# Surrogate-model predictions for possibly hypothetical materials (not simulated directly)

Pt3Pd5In4Ba12 (Amm2, no. 38), (001) slab by ML-RPBE -> RPBE adsorption energy of CO -0.9 eV
Rb2LiMnCl6 (C2/m) by ML-r2SCAN+U+rVV10 -> shear modulus 11 GPa
La3CuO (Cmcm) by ML-r2SCAN -> formation energy -1.2 eV atom⁻¹
β-AlIn0.5Ga0.5O3/β-AlIn0.25Ga0.75O3 heterostructure, (001) orientation, at the in-plane lattice constant of β-In0.5Ga1.5O3 by an ML model of a dielectric-dependent hybrid + SOC (remark: this method failed a lab check) -> conduction band offset E_c(second layer) − E_c(first layer) 0.3 eV
CoSrF5 (P2_1, no. 4), at 300 K by ML-r2SCAN+U -> κ_L (isotopically pure) 1.1 W/(m K)
Hf2N2Po (Immm) by ML-r2SCAN -> compression modulus 113 GPa
RhAg3Fe16Sc20 (P-3, no. 147) by ML-r2SCAN -> predicted energy gap 0.0 eV
Sr2HgGe3P6O24 (C2/m, no. 12) by ML-r2SCAN -> shear modulus 53 GPa
La3CTe (Pm-3m, no. 221), C_La–La_C double antisite, charge: 0 by ML-r2SCAN -> close anti-site pair energy 6.0 eV
V3CaSr2Ge6O21 (P-1, no. 2) by ML-HSE06 -> high-frequency dielectric constant ε_∞ 3.7
AgAsTeO6 (P6_3mc, no. 186) by ML-r2SCAN+rVV10 -> shear modulus 33 GPa
Nb6TlTe3Se5 (P2_1/c, no. 14) by ML-r2SCAN -> compression modulus 66 GPa
BeTiMg2N2O2 (I4_1/amd, no. 141), C_N by ML-r2SCAN with HSE06 band edges (remark: further charges may be stable) -> (+/0) CTL above the VBM 0.4 eV
NiRh2InB (P4/mmm) by ML-r2SCAN -> compression modulus 204 GPa
Ge–Si–Te glass (38 at.% Ge, 17 at.% Si and 45 at.% Te) by an ML model of a learned potential -> density ρ 4.8 g/cm³
MgY contact to In2AsP(110) by ML-r2SCAN -> interface energy E_int -2.3 J m-2
Co16Ga8Ta7O (P6_3/mmc, no. 194) by ML-r2SCAN, quasi-harmonic to first order -> r²SCAN orientation-averaged coefficient of linear thermal expansion at room temperature 9 ppm/°C
TiZr4CN4 (I-4m2, no. 119), (114) slab by ML-r2SCAN -> work function Φ 2.4 eV
amorphous Ga21Ge21Se58 by ML-r2SCAN+rVV10 (remark: a learned potential made the glass) -> formation energy -0.4 eV atom⁻¹
MnMo3C2 (Pc, no. 7), Vac_Mo^0, Mo-rich by ML-r2SCAN -> E_form 2.3 eV
Al-Bi-O-N glass (cation ratio Al:Bi = 90:10, N/(N+O) = 0.43) by ML-r2SCAN+rVV10 (remark: a learned potential made the glass) -> density ρ 3.9 g/cm³
hexagonal InGaO3(10-12)/trigonal La2O3(0001) junction, coincidence cell 2 by ML-r2SCAN+rVV10 with HSE06 band edges -> valence band offset E_v(film) − E_v(substrate) -1.2 eV
ThAg2K2Se4 (C2/m, no. 12), Th_Ag–Ag_Th double antisite, charge: 0 by ML-r2SCAN+rVV10 -> close anti-site pair energy 2.7 eV
amorphous SiO2/HfO2 with a mixed-oxide dipole layer (75% P, 25% V) by ML-r2SCAN (remark: a learned potential made the glass; this method failed a lab check; the HfO2 is largely crystalline) -> threshold voltage shift -0.46 V
Pd(001)/NbN(110) (rock salt type) by ML-r2SCAN+rVV10 (remark: this method failed a lab check) -> interface separation energy 3.7 J m-2
Sm6Ga2FeCoS14 (P63) by ML-HSE06 (remark: 4f levels left out) -> predicted energy gap 1.7 eV
Bi12Zr36C11 (Imma, no. 74) by ML-r2SCAN -> compression modulus 118 GPa
ScFeSr2O5 (Cmc2_1, no. 36) by ML-HSE06 -> high-frequency dielectric constant ε_∞ 3.9
Ni2InAlO5 (Pmma), (110) surface by ML-r2SCAN+U -> ionization energy 5.5 eV
largely disordered HfTi on amorphous HfO2 by ML-r2SCAN (remark: a learned potential made the glass; this method failed a lab check) -> effective gate work function φ_m,eff 3.6 eV
K(110) on AlF3(11−20) (rhombohedral trifluoride structure) by ML-r2SCAN+rVV10 with HSE06 band edges -> n-type Schottky barrier height 1.2 eV
CaAuGe (Pnma), Ge migration by the vacancy mechanism, path: the easiest by ML-r2SCAN on a learned potential's paths -> migration barrier 1.5 eV